Estimates from a network trained on simulations for possibly hypothetical materials.

crystal; symmetry; theory; result
BaSO3; Pnma; ML-DFT (r2SCAN); electronic part of the relative permittivity (ε_el) 3.0
La2Mn4CoPd3O18; R-3; ML-r²SCAN+U and HSE06; electronic part of the relative permittivity (ε_el) 6.9
bismuth magnesium oxide (Bi4MgO8); P1, No. 1; ML-hybrid DFT (HSE06); electronic part of the relative permittivity (ε_el) 5.6
potassium hexachloroplatinate (K2PtCl6); Fm-3m, No. 225; ML-hybrid DFT (HSE06); electronic part of the relative permittivity (ε_el) 3.2
potassium calcium bismuth oxide (K3Ca2BiO6); C2/m, No. 12; ML-DFT (r2SCAN); r2SCAN-calculated ε_inf 3.4
radium niobium oxide (Ra2NbO5); I4mm, No. 107; ML-DFT (r2SCAN); electronic part of the relative permittivity (ε_el) 3.8
ordered Sn0.8Ge0.2Te0.8Se0.2; R3m, No. 160; ML-DFT (r2SCAN); electronic part of the relative permittivity (ε_el) 32
samarium niobium oxide (SmNb3O9); C2/m, No. 12; ML-hybrid DFT (HSE06); electronic part of the relative permittivity (ε_el) 4.9
sodium cerium neptunium sulfide (NaCeNpS7); P-1, No. 2; ML-hybrid DFT (HSE06); electronic part of the relative permittivity (ε_el) 6.1
yttrium indium oxide (YInO3); P63cm, No. 185; ML-hybrid DFT (HSE06); electronic part of the relative permittivity (ε_el) 3.8
C6H6CaCl2Br2O; Pc; ML-r²SCAN and r²SCAN+rVV10; electronic part of the relative permittivity (ε_el) 2.7
RbYHf3SiCN8; I-4, No. 82; ML-hybrid DFT (HSE06); electronic part of the relative permittivity (ε_el) 5.1